Neural-network predictions for real and hypothetical materials.

Task: estimate the ML-r2SCAN result for a film of Cu$_3$Mo on Al$_2$O$_3$ (remark: a learned potential made the glass; this method failed a lab check).
Answer: eWF 4.04 eV

Q: What does ML-r2SCAN give for a film of Pd$_3$Sr on Al$_2$O$_3$ (remark: a learned potential made the glass; this method failed a lab check)?
A: The eWF is 3.90 eV.

Q: What does ML-r2SCAN give for a film of Cu$_3$Os on ZrO$_2$ (remark: a learned potential made the glass; this method failed a lab check)?
A: The eWF is 4.09 eV.

Task: estimate the ML-r2SCAN result for a film of largely disordered LaW on Al$_2$O$_3$, with 7 interfacial O atoms per nm² (remark: a learned potential made the glass; this method failed a lab check).
Answer: eWF 2.93 eV

Task: estimate the ML-r2SCAN result for a film of Zn$_3$Sb on SiO$_2$ (remark: a learned potential made the glass; this method failed a lab check).
Answer: eWF 4.16 eV

Task: estimate the ML-r2SCAN result for Mo3Re on amorphous Al2O3 with 2 O/nm² between them (remark: a learned potential made the glass; this method failed a lab check).
Answer: eWF 4.23 eV

Q: What does ML-r2SCAN give for a film of largely disordered V$_3$Pb on HfO$_2$, with 2 interfacial O atoms per nm² (remark: a learned potential made the glass; this method failed a lab check)?
A: The eWF is 3.87 eV.

Q: What does ML-r2SCAN give for a film of crystalline Ir$_3$Os on SiO$_2$ (remark: a learned potential made the glass; this method failed a lab check)?
A: The eWF is 5.12 eV.

Task: estimate the ML-r2SCAN result for a film of PtV on ZrO$_2$ (remark: a learned potential made the glass; this method failed a lab check).
Answer: eWF 4.30 eV

Task: estimate the ML-r2SCAN result for a film of Tc$_3$Y on SiO$_2$ (remark: a learned potential made the glass; this method failed a lab check).
Answer: eWF 3.39 eV

Q: What does ML-r2SCAN give for a film of crystalline PdW on HfO$_2$, with 4.5 interfacial O atoms per nm² (remark: a learned potential made the glass; this method failed a lab check)?
A: The eWF is 4.81 eV.

Task: estimate the ML-r2SCAN result for a film of BeNb on HfO$_2$ (remark: a learned potential made the glass; this method failed a lab check).
Answer: eWF 3.66 eV

Task: estimate the ML-r2SCAN result for Ir3Mg on amorphous HfO2 with 2 O/nm² between them (remark: a learned potential made the glass; this method failed a lab check).
Answer: eWF 4.43 eV

Q: What does ML-r2SCAN give for a film of CoSb on SiO$_2$ (remark: a learned potential made the glass; this method failed a lab check)?
A: The eWF is 4.58 eV.

Task: estimate the ML-r2SCAN result for ZrSi3 on amorphous ZrO2 (remark: a learned potential made the glass; this method failed a lab check).
Answer: eWF 3.91 eV

Task: estimate the ML-r2SCAN result for crystalline Ti3Al on amorphous Al2O3 (remark: a learned potential made the glass; this method failed a lab check).
Answer: eWF 3.74 eV

Task: estimate the ML-r2SCAN result for a film of Pt$_3$Ir on HfO$_2$, with 7 interfacial O atoms per nm² (remark: a learned potential made the glass; this method failed a lab check).
Answer: eWF 6.22 eV

Task: estimate the ML-r2SCAN result for a film of AuCa on ZrO$_2$, with 7 interfacial O atoms per nm² (remark: a learned potential made the glass; this method failed a lab check).
Answer: eWF 3.94 eV

Q: What does ML-r2SCAN give for a film of crystalline Ta$_3$Y on Al$_2$O$_3$ (remark: a learned potential made the glass; this method failed a lab check)?
A: The eWF is 3.58 eV.

Task: estimate the ML-r2SCAN result for crystalline W3ZrN4 on amorphous Al2O3 with 2 O/nm² between them (remark: a learned potential made the glass; this method failed a lab check).
Answer: eWF 5.27 eV

Q: What does ML-r2SCAN give for a film of NiTi on HfSiO$_4$ (remark: a learned potential made the glass; this method failed a lab check)?
A: The eWF is 4.01 eV.

Q: What does ML-r2SCAN give for largely disordered La on amorphous ZrO2 (remark: a learned potential made the glass; this method failed a lab check)?
A: The eWF is 3.56 eV.

Q: What does ML-r2SCAN give for a film of IrNi on SiO$_2$ (remark: a learned potential made the glass; this method failed a lab check)?
A: The eWF is 4.57 eV.

Task: estimate the ML-r2SCAN result for a film of HfTl on HfO$_2$ (remark: a learned potential made the glass; this method failed a lab check).
Answer: eWF 3.60 eV